Estimated by a model fitted to DFT

Compound, System, Theory, Result
4H-SiC, nearest-neighbor pair of Ga at a Si site and substitutional As on the C sublattice, surrogate HSE06, binding energy of the +1 complex 0.34 eV
monoclinic HfO2, one S atom in place of a host O atom and a single Li atom replacing Hf side by side, ML-predicted HSE06, stabilization energy of the pair in Li_Hf(-3) + S_O(+2) → Li_Hf–S_O(-1) 3.16 eV
rutile GeO2, nearest-neighbour pair of an extra F atom between lattice sites and In on the Ge sublattice, ML-HSE06, reaction energy gain for In_Ge(-1) + F_i(+1) → In_Ge–F_i(0) 0.77 eV